Estimated by a model fitted to DFT

Carbon in place of one oxygen atom paired with a nitrogen interstitial in bixbyite Y2O3 was studied in ML-estimated HSE06 (remark: shallow levels aren't counted), where its thermodynamic charge transition level (-3/-5) from the valence band equals 5.2 eV.
Within ML-HSE06, a complex of Cu at a Hf site and a V_Hf vacancy in HfZrO4 (Pc) (an ordered alloy) (remark: shallow levels aren't counted) is found to have a ε(-6/-7) − E_V of 3.58 eV.
A complex of a N_O substitution and substitutional N on the O sublattice in m-HfO2 was studied in ML-HSE06 (remark: shallow levels aren't counted), where its transition level above valence band (+2/+1) equals 2.41 eV.
Zr on the C sublattice with Mn at an interstitial site as its nearest neighbour in C (Fd-3m) was studied in ML-HSE06 (remark: shallow levels aren't counted), where its energy of the +1/0 transition above the valence band top equals 3.82 eV.
A complex of Fe at a site normally held by Al and Li on the Al sublattice at nearest-neighbour separation in wurtzite AlN (P63mc) was studied in ML-estimated HSE06 (remark: shallow levels aren't counted), where its (-1/-2) level measured from the valence band maximum equals 1.94 eV.
A nearest-neighbor pair of substitutional zinc on the gallium sublattice and yttrium substituting for gallium in wurtzite GaN was studied in estimated HSE06 (remark: shallow levels aren't counted), where its transition level above valence band (0/-1) equals 0.4 eV.
N substituting for F in the first coordination shell of one F atom in an interstitial position in CaF2 (Fm-3m) was studied in ML-estimated HSE06 (remark: shallow levels aren't counted), where its energy of the +2/+1 transition above the valence band top equals 2.42 eV.
Within ML-estimated HSE06, C on the B sublattice next to Mg on the B sublattice in BN (F-43m) (remark: shallow levels aren't counted) is found to have a ε(0/-2) − E_V of 5.55 eV.
Within surrogate HSE06, the Y-on-Zr substitution adjacent to a single W atom replacing Zr in baddeleyite (ZrO2) (remark: shallow levels aren't counted) is found to have an energy of the 0/-1 transition above the valence band top of 3.74 eV.
Within estimated HSE06, the Ag_Ge-V_Ge pair in α-quartz GeO2 (P3121) (remark: shallow levels aren't counted) is found to have a transition level for -1/-2 relative to the VBM of 3.5 eV.
Interstitial Be neighboring interstitial vanadium in monoclinic Ga<sub>2</sub>O<sub>3</sub> was studied in ML-estimated hybrid DFT (HSE06) (remark: shallow levels aren't counted), where its (4+/3+) thermodynamic transition level above the valence band edge equals 2.55 eV.
Niobium on the tungsten site paired with silicon replacing a tungsten atom in 2H-WS2 (P63/mmc) was studied in ML-HSE06 (remark: shallow levels aren't counted), where its (-2/-3) level measured from the valence band maximum equals 1.28 eV.
Within estimated HSE06, the nearest-neighbour pair of an extra Mn atom between lattice sites and N occupying one O site in rutile (TiO2) (remark: shallow levels aren't counted) is found to have a +7/+6 level, VBM-referenced of 1.29 eV.
Within estimated HSE06, a complex of phosphorus substituting for oxygen and a silicon vacancy in α-quartz SiO2 (P3221) (remark: shallow levels aren't counted) is found to have a 0/-1 ionization level above the VBM of 4.26 eV.
A Ge atom occupying an Al site paired with a F_i interstitial in α-Al2O3 was studied in estimated HSE06 (remark: shallow levels aren't counted), where its transition level above valence band (0/-2) equals 5.85 eV.
N in place of one As atom paired with an extra, interstitial Cl atom in zinc-blende GaAs was studied in ML-estimated HSE06 (remark: shallow levels aren't counted), where its thermodynamic charge transition level (+1/0) from the valence band equals 0.79 eV.
A single Nb atom replacing Zn paired with P occupying one O site at nearest-neighbour distance in InGaZnO4 (P2/m) (an ordered alloy) was studied in ML-HSE06 (remark: shallow levels aren't counted), where its transition level above valence band (+4/+2) equals 0.96 eV.
Within ML-HSE06, a complex of Se occupying one S site and the Mg-on-Mo substitution at nearest-neighbour separation in 2H-MoS2 (P63/mmc) (remark: shallow levels aren't counted) is found to have a 0/-1 charge-state transition energy above the VBM of 0.37 eV.
The Zn_Mg-N_i pair in rock-salt MgO was studied in estimated HSE06 (remark: shallow levels aren't counted), where its ε(+3/+2) referenced to the valence band edge equals 0.48 eV.
Within surrogate HSE06, the Cr_Si-S_Ge pair in zinc-blende SiGe (F-43m) (an ordered alloy) (remark: shallow levels aren't counted) is found to have a thermodynamic 0/-1 level above the valence band of 0.98 eV.
Within estimated HSE06, an oxygen interstitial paired with a silicon atom at an interstitial site in β-Si3N4 (remark: shallow levels aren't counted) is found to have a transition level above valence band (-2/-4) of 5.47 eV.
The nearest-neighbour pair of Be on the Si sublattice and Ti substituting for Si in 3C-SiC was studied in ML-HSE06 (remark: shallow levels aren't counted), where its 0/-1 thermodynamic level (from VBM) equals 0.4 eV.
Substitutional Cl on the O site and a single Mg atom replacing La on neighbouring sites in hexagonal La2O3 (P-3m1) was studied in surrogate HSE06 (remark: shallow levels aren't counted), where its -1/-2 level, VBM-referenced equals 5.27 eV.
A single Ta atom replacing Si directly beside an interstitial F atom in orthorhombic Si2N2O was studied in ML-predicted HSE06 (remark: shallow levels aren't counted), where its position of the -2/-4 level above the VBM equals 6.49 eV.